Calculated results with some random noise added

[approximate HSE06 hybrid DFT] HfO2 (Pca21), Al on Hf's site next to Ta on Hf's site (remark: some electrons of Al_Hf–Ta_Hf(-6) may be the host's own; Al_Hf–Ta_Hf(-6) may not be converged; some electrons of Al_Hf–Ta_Hf(-8) may be the host's own; Al_Hf–Ta_Hf(-8) may not be converged): trap level Et − Ev (6−/8−) = 6.18 eV
[approximate HSE06 hybrid DFT] diamond cubic Si (Fd-3m, #227), point defect Se_Si: trap level Et − Ev (+/0) = 0.72 eV